Estimates, from a fitted model

For each compound: ML-estimated second-order elastic constant C12 [GPa]; ML-estimated incompressibility [GPa]; ML-estimated formation enthalpy [eV per atom]; ML-estimated room-temperature thermal conductivity [W/(m K)]
Cu2C = 100 140 0.46 26
Cs2AgBiF6 = 35 44 -2.38 0.57
CeTi = 28 45 -0.04 11
B0.76Cr0.24 = 90 240 -0.32 36
Ge0.47Fe0.53 = 73 140 -0.10 3.1
LuAgF4 = 67 90 -3.23 1.5
Ta2NiPb3O9 = 90 120 -2.12 1.6
Rb0.75Cs0.25Br = 6.0 14 -2.04 1.2